Machine-learning estimates for materials that may not exist (not simulated directly):

With ML-HSE06 + spin-orbit coupling, we obtain for the junction between AlGaAs (68.75% Al) and InAlP (25% In), strained to Al$_{0.25}$Ga$_{0.75}$As (110) (remark: this method failed a lab check) an E$_c$(In$_{0.25}$Al$_{0.75}$P) - E$_c$(Al$_{0.6875}$Ga$_{0.3125}$As) of -0.26 eV.

With ML-HSE06 + spin-orbit coupling, we obtain for the junction between ZnCdSe (25% Zn) and InAs, strained to Zn$_{0.25}$Cd$_{0.75}$Se (001) (remark: this method failed a lab check) an E$_c$(InAs) - E$_c$(Zn$_{0.25}$Cd$_{0.75}$Se) of -0.34 eV.

Calculations on Ge/In0.4375Ga0.5625As0.3125P0.6875 on GaAs(001) with ML-HSE06 + spin-orbit coupling (remark: this method failed a lab check) yield an E$_c$(In$_{0.4375}$Ga$_{0.5625}$As$_{0.3125}$P$_{0.6875}$) - E$_c$(Ge) of 0.06 eV.

With ML-HSE06 + spin-orbit coupling, we obtain for the junction between InGaAs (50% In) and InAlAs (43.75% In), strained to In$_{0.6875}$Ga$_{0.3125}$As (001) (remark: this method failed a lab check) an E$_c$(In$_{0.4375}$Al$_{0.5625}$As) - E$_c$(In$_{0.5}$Ga$_{0.5}$As) of 0.59 eV.